A fitted model's guesses for known or invented materials (not calculations):

## a-SiO₂/a-HfO₂ interface with Nb–Tl oxide interlayer (cation ratio 75:25)
ML-r2SCAN meta-GGA results
remark: a learned potential made the glass; this method failed a lab check; the HfO2 is largely crystalline
threshold voltage shift: -0.426 V

## a-SiO₂/a-HfO₂ interface with P–Sc oxide interlayer (cation ratio 75:25)
ML-r2SCAN meta-GGA results
remark: a learned potential made the glass; this method failed a lab check; the HfO2 is largely crystalline
threshold voltage shift: -0.395 V

## amorphous SiO2/HfO2 with an oxide layer of 50% Sr and 50% Ge
ML-r2SCAN meta-GGA results
remark: a learned potential made the glass; this method failed a lab check; the HfO2 is largely crystalline
threshold voltage shift: -0.640 V

## amorphous SiO2/HfO2 with an oxide layer of 75% Mo and 25% Na
ML-r2SCAN meta-GGA results
remark: a learned potential made the glass; this method failed a lab check; the HfO2 is largely crystalline
threshold voltage shift: -0.757 V

## amorphous SiO2/HfO2 with an oxide layer of 75% B and 25% Ag
ML-r2SCAN meta-GGA results
remark: a learned potential made the glass; this method failed a lab check; the HfO2 is largely crystalline
threshold voltage shift: -0.624 V

## a-SiO₂/a-HfO₂ interface with Po–Bi oxide interlayer (cation ratio 50:50)
ML-r2SCAN meta-GGA results
remark: a learned potential made the glass; this method failed a lab check; the HfO2 is largely crystalline
threshold voltage shift: -0.819 V

## a-SiO₂/a-HfO₂ interface with Cs–Ti oxide interlayer (cation ratio 75:25)
ML-r2SCAN meta-GGA results
remark: a learned potential made the glass; this method failed a lab check; the HfO2 is largely crystalline
threshold voltage shift: -1.722 V

## a-SiO₂/a-HfO₂ interface with Po–Cs oxide interlayer (cation ratio 75:25)
ML-r2SCAN meta-GGA results
remark: a learned potential made the glass; this method failed a lab check; the HfO2 is largely crystalline
threshold voltage shift: -1.267 V

## amorphous SiO₂/HfO₂ with a mixed-oxide dipole layer (50% Dy, 50% Gd, 3.6×10¹⁴ cations/cm²)
ML-r2SCAN meta-GGA results
remark: a learned potential made the glass; this method failed a lab check; the HfO2 is largely crystalline
threshold voltage shift: -0.416 V

## a-SiO₂/a-HfO₂ interface with P–Eu oxide interlayer (cation ratio 75:25)
ML-r2SCAN meta-GGA results
remark: a learned potential made the glass; this method failed a lab check; the HfO2 is largely crystalline
threshold voltage shift: -0.468 V

## a-SiO₂/a-HfO₂ interface with Ce–Sr oxide interlayer (cation ratio 75:25)
ML-r2SCAN meta-GGA results
remark: a learned potential made the glass; this method failed a lab check; the HfO2 is largely crystalline
threshold voltage shift: -0.592 V

## a-SiO₂/a-HfO₂ interface with Ba–Sr oxide interlayer (cation ratio 50:50)
ML-r2SCAN meta-GGA results
remark: a learned potential made the glass; this method failed a lab check; the HfO2 is largely crystalline
threshold voltage shift: -1.289 V

## amorphous SiO2/HfO2 with an oxide layer of 75% Al and 25% Rb
ML-r2SCAN meta-GGA results
remark: a learned potential made the glass; this method failed a lab check; the HfO2 is largely crystalline
threshold voltage shift: -0.569 V

## amorphous SiO2/HfO2 with an oxide layer of 50% Lu and 50% Sn
ML-r2SCAN meta-GGA results
remark: a learned potential made the glass; this method failed a lab check; the HfO2 is largely crystalline
threshold voltage shift: -0.131 V

## amorphous SiO₂/HfO₂ with a mixed-oxide dipole layer (50% Be, 50% Mg, 10.9×10¹⁴ cations/cm²)
ML-r2SCAN meta-GGA results
remark: a learned potential made the glass; this method failed a lab check; the HfO2 is largely crystalline
threshold voltage shift: -0.148 V

## a-SiO₂/a-HfO₂ interface with Ti–Sc oxide interlayer (cation ratio 75:25)
ML-r2SCAN meta-GGA results
remark: a learned potential made the glass; this method failed a lab check; the HfO2 is largely crystalline
threshold voltage shift: -0.066 V

## a-SiO₂/a-HfO₂ interface with Sr–Pr oxide interlayer (cation ratio 50:50)
ML-r2SCAN meta-GGA results
remark: a learned potential made the glass; this method failed a lab check; the HfO2 is largely crystalline
threshold voltage shift: -0.937 V

## a-SiO₂/a-HfO₂ interface with Pb–Sr oxide interlayer (cation ratio 50:50)
ML-r2SCAN meta-GGA results
remark: a learned potential made the glass; this method failed a lab check; the HfO2 is largely crystalline
threshold voltage shift: -1.103 V

## a-SiO₂/a-HfO₂ interface with Sn–La oxide interlayer (cation ratio 50:50)
ML-r2SCAN meta-GGA results
remark: a learned potential made the glass; this method failed a lab check; the HfO2 is largely crystalline
threshold voltage shift: -0.365 V

## amorphous SiO2/HfO2 with an oxide layer of 50% Al and 50% Ti
ML-r2SCAN meta-GGA results
remark: a learned potential made the glass; this method failed a lab check; the HfO2 is largely crystalline
threshold voltage shift: 0.081 V

## amorphous SiO2/HfO2 with an oxide layer of 75% W and 25% Ca
ML-r2SCAN meta-GGA results
remark: a learned potential made the glass; this method failed a lab check; the HfO2 is largely crystalline
threshold voltage shift: -0.373 V

## a-SiO₂/a-HfO₂ interface with Al–Gd oxide interlayer (cation ratio 50:50)
ML-r2SCAN meta-GGA results
remark: a learned potential made the glass; this method failed a lab check; the HfO2 is largely crystalline
threshold voltage shift: -0.207 V

## a-SiO₂/a-HfO₂ interface with C–Ta oxide interlayer (cation ratio 75:25)
ML-r2SCAN meta-GGA results
remark: a learned potential made the glass; this method failed a lab check; the HfO2 is largely crystalline
threshold voltage shift: -0.512 V

## amorphous SiO2/HfO2 with an oxide layer of 50% Al and 50% V
ML-r2SCAN meta-GGA results
remark: a learned potential made the glass; this method failed a lab check; the HfO2 is largely crystalline
threshold voltage shift: 0.029 V

## amorphous SiO₂/HfO₂ with a mixed-oxide dipole layer (50% Na, 50% W, 3.6×10¹⁴ cations/cm²)
ML-r2SCAN meta-GGA results
remark: a learned potential made the glass; this method failed a lab check; the HfO2 is largely crystalline
threshold voltage shift: -1.008 V

## a-SiO₂/a-HfO₂ interface with Si–Ca oxide interlayer (cation ratio 75:25)
ML-r2SCAN meta-GGA results
remark: a learned potential made the glass; this method failed a lab check; the HfO2 is largely crystalline
threshold voltage shift: -0.361 V

## amorphous SiO2/HfO2 with an oxide layer of 75% Li and 25% Te
ML-r2SCAN meta-GGA results
remark: a learned potential made the glass; this method failed a lab check; the HfO2 is largely crystalline
threshold voltage shift: -0.940 V

## amorphous SiO2/HfO2 with an oxide layer of 50% In and 50% Sr
ML-r2SCAN meta-GGA results
remark: a learned potential made the glass; this method failed a lab check; the HfO2 is largely crystalline
threshold voltage shift: -0.776 V

## a-SiO₂/a-HfO₂ (Ag oxide layer, 3.6×10¹⁴ cations cm⁻²)
ML-r2SCAN meta-GGA results
remark: a learned potential made the glass; this method failed a lab check; the HfO2 is largely crystalline
threshold voltage shift: -0.945 V

## a-SiO₂/a-HfO₂ interface with Li–U oxide interlayer (cation ratio 50:50)
ML-r2SCAN meta-GGA results
remark: a learned potential made the glass; this method failed a lab check; the HfO2 is largely crystalline
threshold voltage shift: -0.594 V

## a-SiO₂/a-HfO₂ interface with Nd–W oxide interlayer (cation ratio 75:25)
ML-r2SCAN meta-GGA results
remark: a learned potential made the glass; this method failed a lab check; the HfO2 is largely crystalline
threshold voltage shift: -0.427 V